Output of a DFT surrogate for possibly hypothetical materials

ML-r2SCAN with spin–orbit coupling predicts that Sr3In2ZrO8 in P-3m1, No. 164 has a k-linear spin-splitting coefficient of the valence band of 0.0000 eV Å.
ML-r²SCAN predicts that BaPd2As in Pnma, No. 62 has a product of resistivity and electron mean free path along the most favourable axis of 26.1 ×10⁻¹⁶ Ω m².
ML-r2SCAN+rVV10 gives CsPHS3 in Cm, No. 8 (at T = 300 K) a constant-volume heat capacity of 1.26 MJ/(m³ K).
ML-r2SCAN with HSE06 band edges predicts that antimony at the selenium position in pyrite-type ruthenium diselenide (at the chemical potential limit most favorable to the defect) (remark: further charges may be stable) has a defect formation energy ΔHD,q (q = -1, EF = EV) of 2.16 eV.
ML-r²SCAN predicts that Zr4MoCu3 in P4/mmm, No. 123 has a second-order elastic constant C33 of 174 GPa.
ML-r²SCAN predicts that Hf3NiY2 in Cmmm has a square root of the mean-square Fermi velocity of 2.35 ×10⁵ m/s.
ML-r2SCAN shifted to the HSE06 gap gives Cu2CdGeO4 in P-1, No. 2 an absorption coefficient at 589 nm from direct transitions of 0.5 per μm.
ML-r2SCAN shifted to the HSE06 gap gives Sr3Y2UN6 in P-43m a long-wavelength refractive index of 2.54.
ML-r²SCAN gives Sr3Si3BRhO12 in Imm2, No. 44 (at T = 300 K) a four-phonon scattering as a percentage of all scattering of heat-carrying phonons of 15.7.
ML-r²SCAN predicts that TlSb(CO3)2 in C2/c, No. 15 has a volume of 15.0 Å³/atom.
ML-r²SCAN predicts that CaPtAu4In2 in R-3m, No. 166 has a crystal binding energy relative to isolated atoms of 3.69 eV/atom.
ML-r²SCAN gives Y3Ir2Ga7 in Cmmm, No. 65 a hyperbolic bandwidth of 0.000 eV.